Surrogate-model predictions

hexagonal Ta₅N₆(10-10)/chalcopyrite CuBS₂(101) interface by estimated r2SCAN+rVV10 (remark: this method failed a lab check: work of separation) → work of interfacial separation 2.73 J/m2
Be(0001) on NiGe(011) (MnP structure) by estimated r2SCAN+rVV10 (remark: this method has passed no lab check, and failed one on pairs that react) → work of separation (WoS) 2.03 J/m2
cubic NdSe(100)/cubic SrCl₂(111) interface by estimated r2SCAN+rVV10 (remark: this method failed a lab check: work of separation) → work of interfacial separation 0.44 J/m2
cubic TiIr₃(111)/TaN(11-20) [P-62m] interface by estimated r2SCAN+rVV10 → work of interfacial separation 3.11 J/m2
tetragonal PaAs₂(001)/cubic ZrRh₃(111) interface by estimated r2SCAN+rVV10 → work of interfacial separation 3.16 J/m2
cubic Sc₃InN(110)/NaCl-type NaI(100) interface by estimated r2SCAN+rVV10 (remark: this method failed a lab check: work of separation) → work of interfacial separation 0.55 J/m2
MgCu2-type ScNi₂(111)/hexagonal MgB₂(10-11) interface by estimated r2SCAN+rVV10 → work of interfacial separation 3.75 J/m2
hexagonal close-packed Os(0001)/cubic Co₂MnSi(211) interface by estimated r2SCAN+rVV10 → work of interfacial separation 4.82 J/m2
Pm-3n V3Si(110) on Pm-3m LaSn3(100) by estimated r2SCAN+rVV10 → work of interfacial separation 3.13 J/m2
orthorhombic RuB₂(100)/cubic ZrRh₃(110) interface by estimated r2SCAN+rVV10 → work of interfacial separation 4.9 J/m2
rhombohedral Sb(0001)/antifluorite Rh₂P(111) interface by estimated r2SCAN+rVV10 → work of interfacial separation 1.45 J/m2
monoclinic Ni₃Sn₄(100)/rhombohedral KErTe₂(10-14) interface by estimated r2SCAN+rVV10 (remark: this method failed a lab check: work of separation) → work of interfacial separation 1.09 J/m2
tetragonal Sn(101)/B2 LiTl(100) interface by estimated r2SCAN+rVV10 → work of interfacial separation 1.28 J/m2
Fm-3m Ni(111) on Pm-3m YB6(111) by estimated r2SCAN+rVV10 → work of interfacial separation 3.13 J/m2
tetragonal PdHg(101)/β-TeO₃(10-11) interface by estimated r2SCAN+rVV10 (remark: this method failed a lab check: work of separation) → work of interfacial separation 1.56 J/m2
Cmcm FeAl6(001) on Fm-3m LuS(100) by estimated r2SCAN+rVV10 → work of interfacial separation 1.57 J/m2
orthorhombic Si₂N₂O(010)/tetragonal FeF₂(001) interface by estimated r2SCAN+rVV10 → work of interfacial separation 2.4 J/m2
orthorhombic CoB(001)/zircon-type YVO₄(110) interface by estimated r2SCAN+rVV10 (remark: this method failed a lab check: work of separation) → work of interfacial separation 1.66 J/m2
Fd-3m HfW2(110) on F-43m AlP(110) by estimated r2SCAN+rVV10 (remark: this method failed a lab check: work of separation) → work of interfacial separation 3.65 J/m2
orthorhombic BaPd(010)/rhombohedral Sb(0001) interface by estimated r2SCAN+rVV10 → work of interfacial separation 0.86 J/m2
Fm-3m VN(100) on P-3m1 BaMg2P2(10-11) by estimated r2SCAN+rVV10 (remark: this method failed a lab check: work of separation) → work of interfacial separation 0.89 J/m2
cubic ScSe(100)/hexagonal LaCu₂(10-10) interface by estimated r2SCAN+rVV10 → work of interfacial separation 1.46 J/m2
CrB-type TaB(001)/MAX-phase Zr₂InN(0001) interface by estimated r2SCAN+rVV10 → work of interfacial separation 4.23 J/m2
cubic ScS(100)/hexagonal Mg(0001) interface by estimated r2SCAN+rVV10 → work of interfacial separation 0.85 J/m2
Pnma LaLuO3(001) on Fm-3m BaF2(110) by estimated r2SCAN+rVV10 → work of interfacial separation 0.96 J/m2
CoAl(110) on N-ended Ti3AlN(001) (antiperovskite structure) by estimated r2SCAN+rVV10 (remark: this method has passed no lab check, and failed one on pairs that react) → work of separation (WoS) 3.16 J/m2
Fd-3m MgCu2(100) on P4/mmm FeNi(001) by estimated r2SCAN+rVV10 → work of interfacial separation 2.94 J/m2
cubic LaZn(110)/cubic LaRh₂(110) interface by estimated r2SCAN+rVV10 → work of interfacial separation 3.14 J/m2
trigonal ZrS₂(0001)/tetragonal BaSe₃(100) interface by estimated r2SCAN+rVV10 → work of interfacial separation 0.24 J/m2
hexagonal Zn(0001)/hexagonal Ho(0001) interface by estimated r2SCAN+rVV10 → work of interfacial separation 2.35 J/m2
Bi(0001)/Ti-terminated Ti₃SiC₂(0001) interface by estimated r2SCAN+rVV10 (remark: this method has passed no lab check, and failed one on pairs that react) → work of separation (WoS) 2.23 J/m2
cubic GaSb(110)/cubic SiGe(110) interface by estimated r2SCAN+rVV10 → work of interfacial separation 1.45 J/m2